Calculated results with some random noise added

At the approximate HSE06 level, the first-neighbour pair formed by one Ge atom in place of a host La atom and a single Zr atom replacing La in hexagonal La2O3 (remark: the host may rearrange around Ge_La–Zr_La(+3)) shows a binding energy (positive if they attract) (Fermi level at the host's own trapped hole's level) of 0.47 eV.

According to approximate HSE06, the F_O-Ti_Hf pair in HfO2 (Pca21) has a fixed-charge binding energy (q = +2) of 0.31 eV.

At the approximate HSE06 level, C vacancy in 4H-SiC (P63mc) shows a location of ε(+1/0) above the valence band edge of 1.26 eV.

According to approximate HSE06, a hydrogen atom at an interstitial site beside substitutional silver on the silicon sublattice in silicon has a binding energy (positive if they attract) (Fermi level at the valence band's top) of 0.58 eV.

According to approximate r2SCAN, As(N) diffusing via V(N) in the +1 charge state in GaN (P63mc) (wurtzite) has a kinetic barrier to long-range diffusion (in all three dimensions) of 4.73 eV.

According to approximate HSE06, Li on Mg's site next to Na on Mg's site in MgO (Fm-3m) has a E(-1/-2) − E_VBM of 0.92 eV.

At the approximate HSE06 level, Ta at a site normally held by Zr adjacent to a vacant O site in monoclinic ZrO2 shows an energy of the +1/0 transition above the valence band top of 4.11 eV.

According to approximate r2SCAN, interstitial H diffusion in Al2O3 (R-3c) (corundum, charge +1) has a rate-limiting migration barrier (in all three dimensions) of 0.63 eV.

According to approximate HSE06, a missing gallium atom beside a N_P substitution in zinc-blende GaP (remark: N_P–v_Ga can rearrange into a lower defect; v_Ga can rearrange into a lower defect) has an energy gain upon N_P(0) + v_Ga(-2) → N_P–v_Ga(-2) of 0.79 eV.

At the approximate HSE06 level, Al on Zn's site next to Cl on Te's site in zinc-blende ZnTe (remark: the host may rearrange around Al_Zn–Cl_Te(0); Al_Zn–Cl_Te(-2) can rearrange into a lower defect; the host may rearrange around Al_Zn–Cl_Te(-2); Al_Zn–Cl_Te can rearrange into a lower defect) shows a charge transition level (0/-2) below the conduction band minimum of 0.63 eV.

At the approximate HSE06 level, a vacant Ge site next to a F atom at an interstitial site in Ge-I shows a -1/-2 thermodynamic level (from VBM) of 0.53 eV.

According to approximate HSE06, interstitial H next to interstitial H in α-quartz SiO2 (remark: H_i–H_i(+2) is lower with its parts further apart) has a binding energy for E_F pinned at the valence band's top of -1.17 eV.

At the approximate HSE06 level, interstitial F next to a H_i interstitial in SiGe, ordered as zinc blende (the real alloy is random) (remark: F_i can rearrange into a lower defect) shows a pair binding energy (F_i(-1) + H_i(+1) → F_i–H_i(0)) of 0.98 eV.

According to approximate HSE06, the Al-on-Zr substitution adjacent to substitutional Al on the Zr site in HfZrO4 (Pc) (an ordered alloy) (remark: the host may rearrange around Al_Zr–Al_Zr(0)) has a 0/-2 level relative to the VBM of 2.04 eV.

According to approximate HSE06, Ta on the Mo sublattice as a nearest neighbour of a vacant Mo site in 2H-MoS2 (P63/mmc) has a defect-pair binding energy for Ta_Mo(-1) + v_Mo(0) + h⁺ → Ta_Mo–v_Mo(0) of 0.59 eV.

At the approximate r2SCAN level, interstitial Ru diffusion in BeO (P63mc) (wurtzite, charge +1, unpaired electrons: 1) shows a diffusion barrier (within the (0 0 1) plane) of 1.42 eV.

According to approximate HSE06, Hf on In's site next to Si on In's site in bixbyite In2O3 has a binding energy evaluated at mid-gap of 0.04 eV.

At the approximate HSE06 level, an In atom occupying a Zn site next to a H interstitial in sphalerite ZnSe shows a ε(+2/0) − E_V of 1.03 eV.

According to approximate HSE06, the N_O-Zn_Sn complex in rutile SnO2 has a binding energy (positive if they attract) (N_O(+2) + Zn_Sn(0) → N_O–Zn_Sn(+2)) of 5.6 eV.

According to approximate HSE06, the interstitial C atom [+2] in wurtzite AlN has a long-range migration barrier (within the (0 0 1) plane) of 1.71 eV.

According to approximate HSE06, interstitial Ni diffusion in Ga2O3 (C2/m) (β-phase, charge +2, unpaired electrons: 2) has a migration barrier (along [0 1 0]) of 1.28 eV.

According to approximate HSE06, a complex of a single O vacancy and the F-on-O substitution at nearest-neighbour separation in anatase TiO2 (I41/amd) has a binding energy (positive if they attract) (Fermi level at mid-gap) of -0.38 eV.

According to approximate HSE06, the V_N defect as a nearest neighbour of a single H interstitial in orthorhombic Si2N2O (remark: v_N–H_i can rearrange into a lower defect; v_N can rearrange into a lower defect) has a complex binding energy, v_N(+1) + H_i(+1) → v_N–H_i(+2) of -0.25 eV.

At the approximate HSE06 level, interstitial Sb diffusion in ZrSiO4 (I41/amd) (zircon-type, charge +3) shows a rate-limiting migration barrier (along [0 0 1]) of 1.99 eV.